Estimates from a network trained on simulations for real and hypothetical materials (not calculations):

At the ML-DFT (r2SCAN) level, SrO3 in P-1 shows a mean lattice thermal conductivity with one isotope of each element at 300 K by the Boltzmann equation in r2SCAN of 2.3 W/(m K).